Machine-learning estimates, not calculations

4H-SiC, complex of a single P atom replacing Si and a single Si vacancy at nearest-neighbour separation by estimated HSE06 => binding energy with the Fermi level at the conduction band's bottom 1.92 eV
monoclinic HfO2 [P21/c], N on O's site next to interstitial Hf by estimated HSE06 => equilibrium binding energy at mid-gap 1.79 eV
beta-Ga2O3 [C2/m], complex of Mo at a Ga site and substitutional Sn on the Ga sublattice by surrogate HSE06 => binding energy (positive if they attract) (Fermi level at the host's own trapped hole's level) -1.07 eV
monoclinic ZrO2 [P21/c], Ba on the Zr site next to N on the O site by ML-predicted HSE06 => energy lowering upon pairing, Ba_Zr(-2) + N_O(-1) → Ba_Zr–N_O(-3) -0.72 eV